{"formula": "TiPt8 on Ge(111)", "xc": "ML-r²SCAN with HSE06 band edges", "remark": "this method failed a lab check", "Schottky barrier to the conduction band [eV]": 0.71}